crystal  symmetry  functional  bulk modulus of elasticity [GPa]
hexagonal Sr7YTi7Si26  #194  ML-DFT (r2SCAN)  93
rhombohedral SrCa2Al2O6  #166  ML-r2SCAN+rVV10  103